Predictions of a model fitted to DFT (not calculations).

Task: estimate the ML-r²SCAN result for the (121) surface of Tl3IrF6 (space group Immm) (from the bulk band edges).
Answer: valence band maximum below the vacuum level 5.1 eV